Estimated by a model fitted to DFT

formula  theory  remark  ideal work of separation [J m⁻²]
tetragonal Sn(100) covered by orthorhombic TaNi$_3$(001)  ML-estimated r²SCAN+rVV10  -  2.9
I4/m Nb5Te4(110) on Fm-3m NaF(100)  ML-estimated r²SCAN+rVV10  this method failed a lab check: work of separation  0.2
half-Heusler YPtSb(100) covered by cubic LaRu$_2$(111)  ML-estimated r²SCAN+rVV10  this method failed a lab check: work of separation  2.2
α-BiNbO$_4$(110) covered by hexagonal TaSi$_2$(10$\bar{1}$0)  ML-estimated r²SCAN+rVV10  this method failed a lab check: work of separation  2.5
cubic Pd$_3$Sn(110) covered by L12 ThRh$_3$(100)  ML-estimated r²SCAN+rVV10  -  3.8
cubic YB$_{12}$(100) covered by tetragonal TiAl$_3$(001)  ML-estimated r²SCAN+rVV10  -  4.7
P-6m2 WC(10-11) on Fm-3m HoTe(100)  ML-estimated r²SCAN+rVV10  -  2.2
bcc Mo(100) covered by fcc Ac(110)  ML-estimated r²SCAN+rVV10  -  2.5
trigonal Li$_2$CeP$_2$(0001) covered by cubic CdS(111)B  ML-estimated r²SCAN+rVV10  -  1.1
face-centered cubic Ag(100) covered by fcc Co(110)  ML-estimated r²SCAN+rVV10  -  2.6
cubic BaO(100) covered by perovskite LaRhO$_3$(100)  ML-estimated r²SCAN+rVV10  -  0.8
orthorhombic MoO$_3$(100) covered by cubic SrTe(100)  ML-estimated r²SCAN+rVV10  -  0.5
rhombohedral NaHoS$_2$(0001) covered by rhombohedral Pt$_3$Te$_4$(0001)  ML-estimated r²SCAN+rVV10  this method failed a lab check: work of separation  0.4
I4/m Nb5Te4(110) on P42/mnm SnO2(101)  ML-estimated r²SCAN+rVV10  this method failed a lab check: work of separation  1.2
cubic KBr(100) covered by orthorhombic TlF$_3$(010)  ML-estimated r²SCAN+rVV10  -  0.5
hexagonal TiB$_2$(10$\bar{1}$1) covered by C15 YRh$_2$(110)  ML-estimated r²SCAN+rVV10  -  3.9
fcc Au(100) covered by C15 NdMg$_2$(110)  ML-estimated r²SCAN+rVV10  -  3
orthorhombic BaPd(111) covered by hexagonal Ti(0001)  ML-estimated r²SCAN+rVV10  -  2.5
rock-salt CdO(100) covered by orthorhombic Rh$_2$O$_3$(100)  ML-estimated r²SCAN+rVV10  -  1.7
hexagonal Ti(10$\bar{1}$0) covered by B2 TiTc(111)  ML-estimated r²SCAN+rVV10  -  5.6
hexagonal WSe$_2$(0001) covered by orthorhombic TaNi$_3$(001)  ML-estimated r²SCAN+rVV10  this method failed a lab check: work of separation  1.2
cubic CoSi(100) covered by orthorhombic Pd$_3$S(001)  ML-estimated r²SCAN+rVV10  -  3.1
hexagonal Hf$_5$Al$_3$N(10$\bar{1}$0) covered by CsCl-type PrCd(110)  ML-estimated r²SCAN+rVV10  -  2.4
rhombohedral RbNdO$_2$(0001) covered by monoclinic ZnV$_2$O$_6$(201)  ML-estimated r²SCAN+rVV10  -  0.8
P-6m2 WN(10-12) on F-43m ZnSe(100)  ML-estimated r²SCAN+rVV10  this method failed a lab check: work of separation  2.4
P-3m1 Zr5Te6(10-10) on Fm-3m PrH2(111)  ML-estimated r²SCAN+rVV10  -  1.3
fcc Pd(111) covered by cubic HoTl(110)  ML-estimated r²SCAN+rVV10  -  3.7
orthorhombic Ca$_2$Si(100) covered by orthorhombic Ni$_2$Ge(001)  ML-estimated r²SCAN+rVV10  this method failed a lab check: work of separation  2.2
cubic ScAl$_3$(111) covered by B2 HoRh(111)  ML-estimated r²SCAN+rVV10  -  3.3
Pnma IrSi(101) on I4/mcm Fe2B(211)  ML-estimated r²SCAN+rVV10  -  4.2
hexagonal AlB$_2$(0001) covered by face-centered cubic Ag(111)  ML-estimated r²SCAN+rVV10  -  2.6
R-3m PdCoO2(0001) on P-6m2 TaN(10-11)  ML-estimated r²SCAN+rVV10  -  5.6